crystal & symmetry & method & maximum plasma energy ħω_p [eV] \\
\hline
La$_2$Co$_3$ & Immm & ML-r²SCAN & 2.93 \\
Mg$_3$Rh$_4$Ge & I4/mmm & ML-r²SCAN & 5.81 \\
Sr4MgGa3 & I-4m2 & ML-r²SCAN & 2.84 \\
MgCo$_4$Ga$_2$ & I4/mcm & ML-r²SCAN & 4.72 \\
Y$_2$Ni$_2$SiN & Immm & ML-r²SCAN & 4.31 \\
MgFe$_6$As$_3$P & P$\bar{4}$2m & ML-r²SCAN & 1.90 \\
SrLa$_4$Al$_5$ & P4/mmm & ML-r²SCAN & 3.31 \\
La$_2$YPt$_2$AgIn$_3$ & Amm2 & ML-r²SCAN & 4.62 \\
Sn4Bi6Pd23Au5 & Cmme & ML-r²SCAN & 4.00 \\
Rh$_5$PdMg$_6$ & Cmmm & ML-r²SCAN & 6.22 \\
YCoIrB2 & I-4m2 & ML-r²SCAN & 5.35 \\
LaY2ZrSiNi11 & P63mc & ML-r²SCAN & 2.46 \\
TiMo$_2$C$_3$ & Ibam & ML-r²SCAN & 4.06 \\
Ag$_4$Pd$_5$ & I4/mmm & ML-r²SCAN & 5.79 \\
Sr$_2$AlSi$_2$ & C2/m & ML-r²SCAN & 2.93 \\
LaRhBi$_2$ & P4/nmm & ML-r²SCAN & 4.76 \\
MnCo$_3$As$_4$ & P2/m & ML-r²SCAN & 4.77 \\
ordered YGe$_{0.25}$Sn$_{0.75}$ & Pmm2 & ML-r²SCAN & 5.18 \\
Ca$_2$Pr$_2$Mg$_5$SnHg & Cmmm & ML-r²SCAN & 3.08 \\
BaSc$_{28}$ZnCu$_{22}$Pt$_7$ & R$\bar{3}$m & ML-r²SCAN & 3.23 \\
Pd$_2$CoPt & P4/mmm & ML-r²SCAN & 6.85 \\
ZrMgAs & P$\bar{6}$2m & ML-r²SCAN & 2.97 \\
CuPtZn & Imm2 & ML-r²SCAN & 7.83 \\
Zr$_{26}$Al$_2$Zn$_6$CuAg & Cmc2$_1$ & ML-r²SCAN & 2.36 \\